Approximate values from a learned model (not first-principles results).

* monoclinic Sr2Ru2Ge2C in C2/m: ML-r2SCAN C33 97 GPa